| crystal | space group | theory | remark | result |
|---|---|---|---|---|
| β-Al1.25Ga0.75O3/β-Al0.75Ga1.25O3 on β-Ga2O3(001) | - | an ML model of a dielectric-dependent hybrid+SOC | this method failed a lab check | hole barrier from the first layer into the second -0.14 eV |
| In2AsP(110) contacted by ScSe | - | ML-r²SCAN with HSE06 band edges | this method failed a lab check | electron barrier -0.11 eV |
| Li2AgBr2Cl | I4/mmm | ML-r²SCAN+rVV10 | - | shear modulus 15.0 GPa |
| amorphous Sb20Ge6Se62S12 | - | ML-r²SCAN+rVV10 | a learned potential made the glass | formation energy -0.09 eV/atom |